Approximate values: calculated results with some random noise added.

Approximate HSE06 | vacancy-mediated zinc diffusion on the beryllium sublattice in wurtzite BeO (charge state -2) | peak energy of the highest guest-atom jump | 0.34 eV
We consider interstitial iron diffusion in polar orthorhombic HfO$_{2}$ (charge state +3, unpaired electrons: 1) (remark: If the spin changes on the way, to 5 unpaired electrons, the barrier in r2SCAN could be as low as 2.20 eV; If the spin changes on the way, to 5 unpaired electrons, the barrier in HSE06 could be as low as 2.04 eV; If the spin changes on the way, to 3 unpaired electrons, the barrier in r2SCAN in the smaller cell could be as low as 2.30 eV), for which the approximate HSE06 migration barrier height along [0 0 1] is 3.31 eV.
Entry for substitutional Zn on the Al, Ga or In site at the In$_{0.5}$Al$_{0.5}$As/In$_{0.5}$Ga$_{0.5}$As(001) heterointerface (0.72×10¹⁴ per cm²): approximate r2SCAN ΔE$_{seg}$ (In$_{0.5}$Al$_{0.5}$As bulk → interface) = -0.2 eV.
The approximate HSE06 prediction for the ΔE$_{seg}$ (GaN bulk → interface) of substitutional C on the N site at the In$_{0.25}$Ga$_{0.75}$N/GaN(0001) interface (2.85×10¹⁴ per cm²) is -0.2 eV.
For the Cu Σ5(210) GB (structure 2) co-doped with C (interstitial site 2) and O (loose substitutional site), the approximate r2SCAN (Ansatz, on a learned potential's structure, coarse mesh) GB segregation energy E$_{seg}$ per defect is about -0.90 eV.
Note that the approximate r2SCAN energy barrier for three-dimensional migration for vacancy-mediated silver diffusion on the iridium sublattice in Ir is 3.0 eV.
Evaluating the p-type barrier height for fcc palladium (111) on a trigonal magnesium iodide (0001) substrate (remark: this method failed a lab check: a barrier's change between two metals on one substrate) with approximate r2SCAN+rVV10 with HSE06 band edges gives 2.77 eV.
In the approximate HSE06 description of C on Si's site next to Ga on Si's site in α-quartz SiO2 (P3221), the binding energy E$_{b}$ (neutral pair from neutral constituents, isolated defects minus complex) is about 1.27 eV.
The short answer is that the approximate r2SCAN (VASP, relaxed, spin orbit: False) segregation energy with respect to a bulk site for In substituting for Si in plane 3 (site 1, 4 Si neighbors) at the a-Ti$_{0.50}$Si$_{0.50}$/Si interface, sample 3 is -1.01 eV.
Checked the approximate HSE06 charge-state transition level (4-/2-) referenced to the VBM for a vacancy of Sn next to a vacancy of Sn in alpha-SnO (P4/nmm) (remark: the host may rearrange around v_Sn–v_Sn(-2); v_Sn–v_Sn(-4) may not be converged) and got about 0.13 eV.
For a tin atom occupying a gallium lattice site complexed with a gallium vacancy in β-Ga$_{2}$O$_{3}$ (C2/m) (remark: Sn_Ga–v_Ga can rearrange into a lower defect; v_Ga can rearrange into a lower defect), the binding energy E$_{b}$ (neutral pair from neutral constituents, isolated defects minus complex) at the approximate HSE06 level of theory is 3.35 eV.
When interstitial cobalt diffusion in zinc blende BN (charge state 0, unpaired electrons: 1) is treated with approximate HSE06, the energy barrier for three-dimensional migration is 0.6 eV.
In approximate HSE06, the interstitial energy in the silicon interior with respect to the main interface site associated with the Si$_{0.75}$Ge$_{0.25}$/Si(110) interface containing Cu interstitials (1.19×10¹⁴ per cm²) (remark: the alloy is an ordered stand-in) is -0.01 eV.
Density functional theory with approximate HSE06 puts the binding energy E$_{b}$ (neutral pair from neutral constituents, isolated defects minus complex) for a monovacancy complexed with the lithium interstitial in Ge (remark: the atom fills the vacancy) at about 1.26 eV.
Modelling Mg on Al's site next to interstitial Cu in alpha-Al2O3 (R-3c) (remark: Mg_Al–Cu_i can rearrange into a lower defect) with approximate HSE06, one finds that the binding energy E$_{b}$ ((Mg$_{\mathrm{Al}}$–Cu$_{\mathrm{i}}$)$^{•}$ from Mg$_{\mathrm{Al}}$′ + Cu$_{\mathrm{i}}^{••}$, isolated defects minus complex) is about 0.86 eV.
When Na in Ag at 500 K is treated with approximate r2SCAN, the ΔG$_{seg}$ (bulk → GB) is about -0.40 eV.
With the approximate r2SCAN functional, the interfacial segregation energy (Si bulk reference) for the Si$_{0.75}$Ge$_{0.25}$/Si(001) heterojunction with Ga on an interfacial Ge or Si site (0.84×10¹⁴ per cm²) (remark: the alloy is an ordered stand-in) works out to -0.18 eV.
